Ta42NiTe2Pd8Ru7 (P-62m) | ML-r2SCAN | interband contribution to ε2 at 0.5 eV: 96
ZrFe5Pd (#123) | ML-r2SCAN | interband contribution to ε2 at 0.5 eV: 65
LaSn11 (I41/amd) | ML-r2SCAN | interband contribution to ε2 at 0.5 eV: 179
Ti4Os5Si (P4/mmm) | ML-r2SCAN | interband contribution to ε2 at 0.5 eV: 12.2